We used a machine-learned model to estimate what the named method would give for every value below; these are not calculations or measurements. Some random noise has been added.

For the first-neighbour pair formed by substitutional H on the As site and a single S interstitial in zinc-blende GaAs, we find the estimated HSE06 neutral-pair binding energy to be 3.1 eV.
The value we adopt for the estimated r2SCAN relaxed work of separation of an overlayer of Cd(0001) on molybdenum disilicide-type MoSi2(110) with S at 1/4 monolayer coverage at the buried interface (remark: not checked against measurements) is 0.2 J/m2.
The estimated HSE06 defect-pair binding energy (all species neutral, positive for attraction) for the first-neighbour pair formed by In occupying one B site and interstitial Hf in zinc-blende BAs is 0.28 eV.
For a complex of H at a site normally held by O and Sb on the O sublattice at nearest-neighbour separation in fluorite CeO2 (remark: all defects neutral), the binding energy at the estimated HSE06 level of theory is -0.15 eV.
Method: estimated r2SCAN+rVV10; property: relaxed film-substrate work of separation; structure: an interface holding 2.2 atoms/nm² of C between Rh(111) and TiN(001) (rock salt structure) (remark: this method has passed no lab check, and failed one on pairs that react); value: 2.7 J/m2.
Note on PdSi (MnP type) on Ge(001) with the O_i defect at the interface (remark: an idealized interface): energy of segregation (dopant at the optimal interface site minus dopant in the semiconductor) with estimated r2SCAN is -0.71 eV.
For silicon containing one Sc atom in an interstitial position attached to a monovacancy with one Mg substituted in its first shell, estimated HSE06 gives the trapping energy (energy released when the neutral cluster binds one more neutral interstitial) as 3.3 eV.
Evaluating the binding energy (neutral pair relative to its separate neutral parts, positive if bound) for interstitial Co and a single Ru atom replacing Zn on neighbouring sites in ZnS with estimated HSE06 gives 2.0 eV.
Estimated HSE06 | the complex formed when an interstitial Fe atom joins a vacant site bordered by four Al in substitutional positions in silicon (remark: all defects neutral) | interstitial-to-cluster binding energy | 2.5 eV
Estimated pair binding strength (energy by which the neutral pair lies below its separate neutral constituents) for Te occupying one P site directly beside Cl occupying one P site in GaP (estimated HSE06): 0.0 eV.
Evaluating the relaxed work of separation for the Pb(111)/HfGeO4(112) (scheelite structure) interface after the addition of a sheet density of 3.9e14 Mn atoms per cm² (remark: not checked against measurements) with estimated r2SCAN gives 0.8 J/m2.
[estimated HSE06] The pair binding energy (energy of the isolated neutral defects minus that of the neutral pair) for monolayer MoS2 with the Ag adatom sitting right next to Cr substituting for Mo is 1.2 eV.
The estimated HSE06 value of the binding energy of the added interstitial for the Pd interstitial added to a single AsV defect in germanium (remark: all defects neutral) is about 3.20 eV.
